Ca2Mg3Cu4 (space group #63) was studied in ML-r2SCAN, where its compression modulus equals 50.4 GPa.